Surrogate-model predictions

* LaYO3(100) [Pnma] on LiAlGe(110) [F-43m]: ML-estimated r2SCAN+rVV10 separation work 1.72 J/m2
* P6/mmm NdGa2(10-11) on R-3m B13C2(01-12): ML-estimated r2SCAN+rVV10 separation work 3.08 J/m2
* BaPd(010) [Cmcm] on Zr2Ni(110) [I4/mcm]: ML-estimated r2SCAN+rVV10 separation work 1.66 J/m2
* Cr(100) [Im-3m] on LaSeF(10-10) [P63/mmc]: ML-estimated r2SCAN+rVV10 (remark: this method failed a lab check: work of separation) separation work 0.5 J/m2
* P21212 Pd7Se4(100) on I41/amd TiO2(112): ML-estimated r2SCAN+rVV10 (remark: this method failed a lab check: work of separation) separation work 0.74 J/m2
* GaN(110) [F-43m] on Bi2Te3(0001) [R-3m]: ML-estimated r2SCAN+rVV10 separation work 0.35 J/m2
* Cmcm YGe(010) on P213 PtAl(110): ML-estimated r2SCAN+rVV10 separation work 2.95 J/m2
* Cmcm YGe(010) on C2/c Cu6Sn5(110): ML-estimated r2SCAN+rVV10 separation work 2.11 J/m2
* V2Se9(110) [C2/c] on K2PtS2(011) [Immm]: ML-estimated r2SCAN+rVV10 separation work 0.37 J/m2
* ZrSi(001) [Cmcm] on GeF2(101) [P212121]: ML-estimated r2SCAN+rVV10 (remark: this method failed a lab check: work of separation) separation work 1.77 J/m2
* Fm-3m Tl2PtCl6(100) on I-4 BAsO4(100): ML-estimated r2SCAN+rVV10 separation work 0.2 J/m2
* P-4m2 AlInP2(100) [zincblende (110)] on F-43m YNiBi(110): ML-estimated r2SCAN+rVV10 separation work 1.39 J/m2
* Rh2P(100) [Fm-3m] on ZrB12(100) [Fm-3m]: ML-estimated r2SCAN+rVV10 separation work 4.92 J/m2
* Fmmm Cs2P3(001) on R-3c AlF3(01-12): ML-estimated r2SCAN+rVV10 separation work 0.32 J/m2
* Cd(0001)/YOF(0001) interface: ML-estimated r2SCAN+rVV10 (remark: this method failed a lab check: a work of adhesion's change between two substrates) ideal work of separation (W_sep) 0.38 J/m2
* GeO2(110) [P42/mnm] on HfO2(110) [Fm-3m]: ML-estimated r2SCAN+rVV10 separation work 1.7 J/m2
* Ba2ZrS4(001) [I4/mmm] on TeO2(100) [P41212]: ML-estimated r2SCAN+rVV10 separation work 0.68 J/m2
* C2/c Nb2O5(001) on C2/m Sc2Si2O7(110): ML-estimated r2SCAN+rVV10 separation work 0.86 J/m2
* Ni(001)/ScN(001) interface: ML-estimated r2SCAN+rVV10 (remark: this method failed its lab check) ideal work of separation (W_sep) 2.25 J/m2
* TiW(111) [Fd-3m] [bcc (111)] on Ga(001) [Cmce]: ML-estimated r2SCAN+rVV10 separation work 4.17 J/m2
* NbAs(001) [I41md] on Os(10-10) [P63/mmc]: ML-estimated r2SCAN+rVV10 separation work 5.47 J/m2
* FePt(001) [P4/mmm] on LiZnP(110) [F-43m]: ML-estimated r2SCAN+rVV10 (remark: this method failed a lab check: work of separation) separation work 3.04 J/m2
* Ac(111) [Fm-3m] on Sr2TiO4(110) [I4/mmm]: ML-estimated r2SCAN+rVV10 (remark: this method failed a lab check: work of separation) separation work 1.29 J/m2
* Ni(111)/Mo2N(100) interface: ML-estimated r2SCAN+rVV10 (remark: this method has passed no lab check, and failed one on pairs that react) ideal work of separation (W_sep) 3.77 J/m2